Machine-learning estimates, not calculations

Calculations on Pd(111) on B-ended Ta2B(001) (CuAl2 structure) with surrogate r2SCAN+rVV10 (remark: this method has passed no lab check, and failed one on pairs that react) yield an interfacial work of separation of 4.4 J/m2.

With surrogate r2SCAN+rVV10, we obtain for L12 NbIr3(100) on a trigonal Ni2In3(0001) substrate an interfacial work of separation of 3.5 J/m2.

With surrogate r2SCAN+rVV10, we obtain for C2/m Al2O3(100) on Fm-3m RbF(100) an interfacial work of separation of 0.6 J/m2.

With surrogate r2SCAN+rVV10, we obtain for orthorhombic Y3Ge5(010) on a cubic BAs(111)A substrate (remark: this method failed a lab check: work of separation) an interfacial work of separation of 1.7 J/m2.